Estimated by a model fitted to DFT

We ran ML-estimated r²SCAN+rVV10 on a PtSb(10-10) [P63/mmc]/CdSnP2(110) [I-42d] stack (remark: this method failed a lab check: work of separation) and found that its work per unit area to separate the interface into two free surfaces is 1.34 J m-2.
We ran ML-estimated r²SCAN+rVV10 on a V2AlC(0001) [P63/mmc]/PbS(110) [Fm-3m] stack (remark: this method failed a lab check: work of separation) and found that its work per unit area to separate the interface into two free surfaces is 2.77 J m-2.
We ran ML-estimated r²SCAN+rVV10 on a LaScO3(100) [Pnma]/GaP(100) [F-43m] stack and found that its work per unit area to separate the interface into two free surfaces is 1.03 J m-2.
When P63/mmc Mg(0001) on Fd-3m HfMo2(110) is calculated with ML-estimated r²SCAN+rVV10, the work per unit area to separate the interface into two free surfaces is 2.57 J m-2.
When P4/mmm MnPd(110) on Fddd TiSi2(001) is calculated with ML-estimated r²SCAN+rVV10, the work per unit area to separate the interface into two free surfaces is 3.31 J m-2.
We ran ML-estimated r²SCAN+rVV10 on P3121 Se(10-10) on I41/a SrAu2O4(110) and found that its work per unit area to separate the interface into two free surfaces is 1.73 J m-2.
When a Cu2GeTe3(010) [Imm2]/Cu2HgSiTe4(001) [I-42m] stack is calculated with ML-estimated r²SCAN+rVV10 (remark: this method failed a lab check: work of separation), the work per unit area to separate the interface into two free surfaces is 0.38 J m-2.
We ran ML-estimated r²SCAN+rVV10 on a TiO2(110) [P42/mnm]/SrGa2Te4(110) [Cccm] stack and found that its work per unit area to separate the interface into two free surfaces is 0.57 J m-2.